Surrogate-model predictions

{"compound": "R-3m Cs2O(10-14) on F-43m TiPtGe(100)", "method": "ML-estimated r²SCAN+rVV10", "ideal work of separation [J/m2]": 1.11}
{"compound": "Zr3Al3C5(0001)/Al(110) interface", "method": "ML-estimated r²SCAN+rVV10", "ideal work of separation [J/m2]": 1.91}
{"compound": "InGaN2(100) [wurtzite (11-20)]/FeAs2(010) interface", "method": "ML-estimated r²SCAN+rVV10", "ideal work of separation [J/m2]": 1.67}
{"compound": "CoSi(100)/TiO2(110) [P4_2/mnm] interface", "method": "ML-estimated r²SCAN+rVV10", "remark": "this method failed a lab check: work of separation", "ideal work of separation [J/m2]": 1.21}
{"compound": "YPd3(100)/ScRh3(110) interface", "method": "ML-estimated r²SCAN+rVV10", "ideal work of separation [J/m2]": 3.74}
{"compound": "BiCuS2(001)/AgScSe2(10-12) interface", "method": "ML-estimated r²SCAN+rVV10", "ideal work of separation [J/m2]": 0.52}
{"compound": "δ-NbN(100)/AuZn(110) interface", "method": "ML-estimated r²SCAN+rVV10", "ideal work of separation [J/m2]": 1.67}
{"compound": "InTe(100)/BaHfN2(001) interface", "method": "ML-estimated r²SCAN+rVV10", "remark": "this method failed a lab check: work of separation", "ideal work of separation [J/m2]": 0.71}
{"compound": "DyH2(111)/Tl(0001) interface", "method": "ML-estimated r²SCAN+rVV10", "ideal work of separation [J/m2]": 1.13}
{"compound": "I4/mmm TaNi2(110) on R-3m RbSmO2(10-14)", "method": "ML-estimated r²SCAN+rVV10", "remark": "this method failed a lab check: work of separation", "ideal work of separation [J/m2]": 1.32}
{"compound": "YGe(111)/BaPd(010) interface", "method": "ML-estimated r²SCAN+rVV10", "ideal work of separation [J/m2]": 0.98}
{"compound": "Ca(001)–C(110) (diamond type) interface", "method": "ML-estimated r²SCAN+rVV10", "remark": "this method failed its lab check", "ideal work of separation [J/m2]": 2.8}